Machine-learning estimates, not calculations

Ag2BaS2 (0001) covered by hexagonal MoS2 (0001) by ML-predicted r2SCAN+rVV10 -> interface separation energy 0.48 J m⁻²